Source of all values: a machine-learned model estimating the named method's output, not calculations or measurements. Some random noise has been added.

If surrogate DFT-r2SCAN is used for a substitutional C atom where TiNi$_3$ (relaxed from COD 1010452) meets Si (111) (remark: an idealized interface), the resulting dopant segregation energy (positive if the dopant prefers the semiconductor interior to every interface site) is about -1.18 eV.
In the case of an indium atom occupying a germanium lattice site complexed with an indium atom occupying a germanium lattice site in zinc-blende Si$_{0.5}$Ge$_{0.5}$ (atomically ordered alloy), the complex binding energy for neutral defects (positive if bound) from surrogate DFT-HSE06 is 0.28 eV.
For Ir$_2$Si (Co2Si type) on Si (111) with a single B atom replacing Si at the interface (remark: an idealized interface), we find the surrogate DFT-r2SCAN energy of segregation (dopant at the optimal interface site minus dopant in the semiconductor) to be -0.9 eV.
Method: surrogate DFT-r2SCAN; property: interface segregation energy (lowest-energy interface site minus semiconductor bulk site); structure: the Sc$_{0.9}$Al$_{0.1}$O$_{1.5}$/Si (100) interface with an interstitial Na atom (remark: an idealized interface; a learned potential made the glass); value: -3.85 eV.
Based on surrogate DFT-r2SCAN, the segregation energy (dopant energy at the best interface site minus that inside the semiconductor) for Si on the Ge sublattice at the interface of Zr$_5$Ge$_3$ on Ge (111) (remark: an idealized interface) is estimated at about 0.01 eV.
In the case of a substitutional Sc impurity at the Ge site complexed with a B interstitial defect (Sc$_{\mathrm{Ge}}$–B$_{\mathrm{i}}$) in α-quartz GeO$_2$ (P3$_1$21, #152), the E$_b$ for neutral defects (energy cost of separating the pair) from surrogate DFT-HSE06 is 5.9 eV.
With surrogate DFT-r2SCAN, the work of adhesion (energy per area to part the interface into relaxed surfaces, leaving the impurity where the energy is lower) for Ni (111) deposited over an amount of Ti equivalent to 0.44 ML on Pt-terminated delafossite-type PtCoO$_2$ (0001) (remark: not checked against measurements) is 3.3 J/m2.
Within surrogate r2SCAN+rVV10, the relaxed film-substrate work of separation for the interface between TiAl (101) and Ti-terminated Mn5Si3-type Ti$_5$Si$_3$ (10$\bar{1}$1) containing 1.1e15 F atoms per square centimetre (remark: this method has passed no lab check, and failed one on pairs that react) comes to 1.4 J/m2.
The surrogate DFT-HSE06 prediction for the vacancy-dopant cluster binding energy (amount by which the neutral cluster lies below all its isolated neutral parts) of a dopant-vacancy complex of composition SiSnV in diamond-cubic Ge is 1.0 eV.
Within the surrogate DFT-r2SCAN approximation, the relaxed adhesion energy (work per area to split the interface, minimized over which surface keeps the impurity) for B-type pentoxide-type Ta$_2$O$_5$ (110) covered first with a sheet density of 9.5e14 Mn atoms per cm² and then with Ir (001) (remark: not checked against measurements) takes the value about 2.04 J/m2.
Surrogate DFT-HSE06 predicts the vacancy-dopant cluster binding energy (amount by which the neutral cluster lies below all its isolated neutral parts) for the vacancy-dopant cluster InB3V in Si to be about 3.59 eV.
Within surrogate DFT-r2SCAN, the segregation energy (dopant energy at the best interface site minus that inside the semiconductor) for C on the Si sublattice placed at the Hf$_2$Pd-on-Si (100) interface (remark: an idealized interface) comes to about -1.7 eV.
The segregation energy (best interface site versus semiconductor bulk, negative values favour pile-up) that surrogate DFT-r2SCAN assigns to the Cr$_3$Si/Si (100) heterointerface hosting the Sb-on-Si substitution (remark: an idealized interface) is -0.8 eV.
In surrogate r2SCAN+rVV10, the film-substrate work of separation (including relaxation, with the impurity remaining on the surface where it is more stable) associated with the Al$_3$Sc (111)/SiC (11$\bar{2}$0) (4H type) junction incorporating 5.6 N atoms per square nanometre (remark: this method failed its lab check) is about 3.10 J/m2.
Entry for an interface holding 1.4e15 atoms/cm² of B between Pb (001) and Ta-terminated aluminium diboride-type TaB$_2$ (0001) (remark: this method has passed no lab check, and failed one on pairs that react): surrogate r2SCAN+rVV10 work of separation (relaxed separated slabs minus the joined interface, per unit area, with the impurity on its preferred side) = about 2.11 J/m2.
Within surrogate DFT-r2SCAN, the bulk-to-interface segregation energy for substitutional Al at the interface that Si (100) forms with Al$_2$Ti$_2$O$_7$ (remark: an idealized interface; a learned potential made the glass) comes to -1.2 eV.
We consider the K (110)/B-terminated CuAl2-type Ta$_2$B (001) stack with C at 7.5 atoms per nm² between the layers (remark: this method has passed no lab check, and failed one on pairs that react), for which the surrogate r2SCAN+rVV10 relaxed film-substrate work of separation is 1.4 J/m2.
For CuGa$_2$ on Ge (111) with the N_i defect at the interface (remark: an idealized interface), we find the surrogate DFT-r2SCAN segregation energy to be -1.92 eV.
